Estimated by a model fitted to DFT

## polar orthorhombic HfO2, interstitial H next to interstitial Li
ML-predicted HSE06 results
binding energy of the +2 complex: -0.07 eV

## 4H-SiC, C_i interstitial beside Ag replacing a C atom
ML-predicted HSE06 results
complex binding energy, Ag_C(-1) + C_i(+1) → Ag_C–C_i(0): 3.22 eV